Approximate values: calculated results with some random noise added.

The approximate DFT-r2SCAN data give the lowest energy found at a separation of 4.54 Å relative to the nearest-neighbor pair (charge state 0) for the carbon-tin pair (C_N–Sn_Ga) in alpha-gallium(III) nitride as 0.62 eV.
Note that the approximate DFT-HSE06 CBO (Si0.5Ge0.5 − Ge) for the heterojunction formed by Si0.5Ge0.5 on (001)-oriented Ge (remark: the alloy is an ordered stand-in) is about -0.3 eV.
Checked the approximate DFT-r2SCAN segregation energy relative to bulk germanium for In_Ge or In_Si at the Si0.5Ge0.5/Ge(001) heterointerface (at a coverage of 0.78 × 10¹⁴ atoms cm⁻²) (remark: the alloy is an ordered stand-in) and got about 0.13 eV.
If you need the pair binding energy (energy cost of separating the pair) for neutral defects for Y on La's site next to a vacancy of La in hexagonal La2O3 (P-3m1) (remark: the host may rearrange around Y_La–v_La(0); the host may rearrange around v_La(0)), approximate DFT-HSE06 gives about 0.21 eV.
What does approximate DFT-r2SCAN give for the lowest energy found at a separation of 4.6 Å relative to the nearest-neighbor pair (charge state +2) of the arsenic-phosphorus pair (As_Si–P_Ge) in zinc-blende SiGe (F-43m, no. 216, long-range-ordered alloy) (remark: As_Si–P_Ge(+2) can rearrange into a lower defect; As_Si–P_Ge can rearrange into a lower defect)? about -0.6 eV.
For the CBO (ZrNBr − MoSe2) of a bilayer with ZrNBr on top of MoSe2, approximate r²SCAN+rVV10 with HSE06 band edges yields -0.75 eV.
The predicted change in n-type Schottky barrier height for P_Si at the a-Ti0.62(Si,Ge)0.38/Si0.5Ge0.5 contact (sample 2, plane 2, site 3, neighbors: 1 Ti, 2 Ge, 2 Si), using approximate HSE06 (VASP, unrelaxed, k points: 2), is about -0.2 eV.
For Na as an interstitial at the interface of Ge on Si(110) (1.59×10¹⁴ per cm²), we find the approximate DFT-r2SCAN segregation energy relative to bulk germanium to be 0.0 eV.
Approximate HSE06 + spin-orbit coupling CBO (In0.4375Al0.5625As − InAs) for InAs/In0.4375Al0.5625As on InP(001): about 0.91 eV.
For the ideal work of separation (unrelaxed) for the Tl(0001)–ML MoSe2 interface, the approximate r²SCAN+rVV10 value is about 0.6 J/m².
What does approximate DFT-r2SCAN give for the ΔE_seg per defect of a (21-30) grain boundary in Ru with C in hole 1, in a 2-fold cell? about -1.59 eV.
With the approximate DFT-r2SCAN functional, the energy on the substitutional site in the first atomic layer of Si relative to the main interface site for In in place of Si at the interface of GaP on Si(001) (1.69×10¹⁴ per cm²) works out to about 0.00 eV.
Checked the approximate DFT-r2SCAN energy at the top of the highest solute-atom jump for Al migration by the vacancy mechanism in Mo (Im-3m, bcc, on Mo's site, paired with a vacancy of Mo) and got 0.81 eV.
For the InAsP (25% P)/InGaAs (93.75% In) heterojunction on a (001) GaSb substrate, approximate HSE06 + spin-orbit coupling gives the CBO (In0.9375Ga0.0625As − InAs0.75P0.25) as about -0.01 eV.
In approximate DFT-HSE06, the metastable donor ionization energy (+/0) associated with the zirconium-hydrogen pair (Zr_La–H_i) in hexagonal lanthanum(III) oxide is about 3.15 eV.
The approximate DFT-HSE06 data give the migration barrier along [0 0 1] for Au migration by the interstitial mechanism in Si2N2O (Cmc21, orthorhombic, charge +1) as 0.96 eV.
